Output of a DFT surrogate for materials that may not exist (not calculations).

Formula & Functional & Remark & Young's modulus E [GPa] \\
\hline
amorphous iron-tungsten-aluminum-phosphorus (42 at.% Fe, 27 at.% W, 8 at.% Al and 23 at.% P) & ML-r2SCAN meta-GGA & a learned potential made the glass; the modulus is about 15% above a fully relaxed glass's & 168 \\